Estimates from a network trained on simulations (not simulated directly):

Crystal; Space group; Case; Method; E_surf [J m⁻²]
AcPd5S; P4/mmm; (101) surface; ML-r²SCAN; 0.91